Properties predicted by machine learning for possibly hypothetical materials (not first-principles results):

[ML-r2SCAN] CaIn₂O₄ in Fd3̄m, no. 227 (remark: without LO-TO splitting): top zone-centre optical mode = 589 1/cm